# Learned estimates of DFT results for known or invented materials (not calculations)

P-3m1 CaMg2Bi2(0001) on Pnnm RuP2(010), fit 2 / ML-r2SCAN+rVV10 with HSE06 band edges / ΔEv (CaMg2Bi2 relative to RuP2) 1.23 eV